Estimates, from a fitted model

Columns: ML-estimated polycrystalline bulk modulus [GPa]; ML-estimated rigidity [GPa]; ML-estimated total thermal conductivity [W m⁻¹ K⁻¹]
B2SbH6F5 = 8.9, 4.41, 1.5
EuCd3F8 = 89, 30.7, 1.7
La3V2C6 = 128, 68, 4.6
Zr0.09Ti0.91Te2 = 29.3, 20.5, 4.8
B2S = 128, 121, 80
EuFe2As1.92P0.08 = 44.7, 34.6, 2.9
K2VBi2O8 = 46.2, 22.0, 1.2
NdAsPd = 96, 42.5, 3.9
GaH (space group Fm-3m) = 28.7, 19.2, 17
Ni0.93S0.8Se0.2 = 109, 47.5, 10
Ho2Pt2O7 = 218, 89, 5.8
C25H17.7Ag0.3N4O2 = 13.6, 6.2, 3.8
Ni2TiS4 = 80, 40.4, 2.3
zinc fluorozirconate = 13.5, 23.5, 2.7
Li4CoPd5 = 99, 31.9, 72
CdAg2P4O12 = 65, 28.7, 1.6
EuFeSbF = 52, 29.2, 2.3
SrCNClO = 39.8, 19.6, 1.3
YGe2 = 76, 32.5, 14
Ag8PbO6 = 89, 16.4, 0.9
Sr2CdWS6 = 51, 21.8, 1.0
LaGeRu = 66, 40.6, 10
Fe2Co3N = 200, 72, 23
TaSc2AsO8 = 195, 78, 5.0